BiAuSe2 (Pnma), 300 K by ML-r2SCAN+rVV10 → upper cut-off frequency enclosing 90% of the integrated spectral thermal conductivity κ(ω) 68.0 cm^-1
Tm2OS2 (P21/c), at 300 K by ML-r²SCAN → upper cut-off frequency enclosing 90% of the integrated spectral thermal conductivity κ(ω) 131 cm^-1
LiSbF6 (R-3), 300 K by ML-r²SCAN → upper cut-off frequency enclosing 90% of the integrated spectral thermal conductivity κ(ω) 171 cm^-1
NiZrO4 (Cmmm), 300 K by ML-r2SCAN+U → upper cut-off frequency enclosing 90% of the integrated spectral thermal conductivity κ(ω) 268 cm^-1
ordered Na0.25Li0.75BO2 (Pc), 300 K by ML-r²SCAN → upper cut-off frequency enclosing 90% of the integrated spectral thermal conductivity κ(ω) 223 cm^-1
Na4B3Si3O12Br (P-43n), 300 K by ML-r²SCAN → upper cut-off frequency enclosing 90% of the integrated spectral thermal conductivity κ(ω) 202 cm^-1
MgCd2TeO6 (C2/c), 300 K by ML-r²SCAN → upper cut-off frequency enclosing 90% of the integrated spectral thermal conductivity κ(ω) 136 cm^-1
Ba2MgP2WO11 (Cmc21), 300 K by ML-r²SCAN → upper cut-off frequency enclosing 90% of the integrated spectral thermal conductivity κ(ω) 260 cm^-1
Ca(OH)F (P212121), 300 K by ML-r²SCAN → upper cut-off frequency enclosing 90% of the integrated spectral thermal conductivity κ(ω) 198 cm^-1
LaY3P4O16 (C222), 300 K by ML-r²SCAN → upper cut-off frequency enclosing 90% of the integrated spectral thermal conductivity κ(ω) 165 cm^-1
Ba4Sn4GeS10O4 (P-1), 300 K by ML-r2SCAN+rVV10 → upper cut-off frequency enclosing 90% of the integrated spectral thermal conductivity κ(ω) 84 cm^-1
LiGa2Ge2BO9 (P21/c), 300 K by ML-r²SCAN → upper cut-off frequency enclosing 90% of the integrated spectral thermal conductivity κ(ω) 147 cm^-1